orthorhombic Cs2 Rb1 Ta1 Te4 (space group Cmme, orthorhombic) by ML-r²SCAN+rVV10 shifted to the HSE06 gap -> refractive index n_c at 589 nm 2.65
orthorhombic Br2 K1 N4 Sb3 (space group Amm2, orthorhombic) by ML-r²SCAN shifted to the HSE06 gap -> refractive index n_c at 589 nm 2.46
RbUNpO6 (space group Imma) by ML-r²SCAN shifted to the HSE06 gap -> refractive index n_c at 589 nm 2.03
Li2LuWO4(PO4) (space group Ibca) by ML-r²SCAN shifted to the HSE06 gap -> refractive index n_c at 589 nm 1.80
monoclinic Ac1 Cs4 H11 In1 Na7 (space group P21/c, monoclinic) by ML-r²SCAN shifted to the HSE06 gap -> refractive index n_c at 589 nm 2.13
tetragonal Ba2 Cs1 F11 Fe2 (space group I-4m2, tetragonal) by ML-r²SCAN+U shifted to the HSE06 gap -> refractive index n_c at 589 nm 1.52
tetragonal Cd1 Cs2 H5 Na1 (space group I4/mcm, tetragonal) by ML-r²SCAN shifted to the HSE06 gap -> refractive index n_c at 589 nm 1.81
triclinic H8 K3 Re1 (space group P1, triclinic) by ML-r²SCAN shifted to the HSE06 gap -> refractive index n_c at 589 nm 1.81
monoclinic Al4 F3 Ge2 H1 O9 (space group Pc, monoclinic) by ML-r²SCAN shifted to the HSE06 gap -> refractive index n_c at 589 nm 1.66
trigonal Co1 O6 P1 V1 (space group P-31c, trigonal) by ML-r²SCAN+U shifted to the HSE06 gap -> refractive index n_c at 589 nm 2.59
Cd2MnI6 (space group Cc) by ML-r²SCAN+U+rVV10 shifted to the HSE06 gap -> refractive index n_c at 589 nm 2.26
orthorhombic C8H18BrNaN2O4 (space group Fdd2, orthorhombic) by ML-r²SCAN+rVV10 shifted to the HSE06 gap -> refractive index n_c at 589 nm 1.62
tetragonal Ca1 F12 K2 Th1 Tl3 (space group I-4m2, tetragonal) by ML-r²SCAN shifted to the HSE06 gap -> refractive index n_c at 589 nm 1.69
trigonal La2 O6 Tl3 Y1 (space group P-3m1, trigonal) by ML-r²SCAN shifted to the HSE06 gap -> refractive index n_c at 589 nm 2.39
orthorhombic Li1 S1 Se1 Y1 (space group Cmm2, orthorhombic) by ML-r²SCAN shifted to the HSE06 gap -> refractive index n_c at 589 nm 2.49
orthorhombic Ga1 H5 Sr1 (space group Pnma, orthorhombic) by ML-r²SCAN shifted to the HSE06 gap -> refractive index n_c at 589 nm 1.95